According to ML-r²SCAN, a film of crystalline MoPd on a-SiO₂ (remark: a learned potential made the glass; this method failed a lab check) has a WF_eff of 4.5 eV.
At the ML-r²SCAN level, amorphous SnO₂-Ga₂O₃-ZnO-Al₂O₃ (17.3 mol% ZnO, 16.7 mol% Ga₂O₃ and 6.8 mol% Al₂O₃, balance SnO₂) (remark: a learned potential made the glass) shows a static relative permittivity ε_r of 13.
According to ML-r²SCAN+rVV10 with HSE06 band edges, the monolayer BiOCl/Ru(11-20) interface (remark: this method failed a lab check) has an n-type barrier height of -0.3 eV.
According to ML-r²SCAN, CaZrGa7Ni [P-4m2] has an ω_p of 4.2 eV.
At the ML-r²SCAN, quasi-harmonic to first order level, Ba2Pd5Sb4 [Amm2] shows a mean linear thermal expansion coefficient at 300 K from r2SCAN of 15 ppm/°C.
According to ML-r²SCANh, BaHgS₂ [Pmc2₁, orthorhombic] has an electronic part of the relative permittivity (ε_el) of 5.6.
According to ML-r²SCAN+rVV10, amorphous La74Te19Si7 oxide (remark: a learned potential made the glass) has an E-modulus of 68 GPa.
At the ML-r²SCAN level, a neutral N-site vacancy in TiMoN₂ [P-6m2, hexagonal] (N-rich growth conditions) shows a defect formation energy of 2.0 eV.